Machine-learning estimates, not calculations

[ML-predicted r2SCAN+rVV10] cubic VN(100)/hexagonal Cr2AlC(0001) stack: ideal work of separation (W_sep) = 3.33 J/m2
[ML-predicted r2SCAN+rVV10] monoclinic Pd7Se2(001)/CsCl-type ThTe(110) stack: ideal work of separation (W_sep) = 3.27 J/m2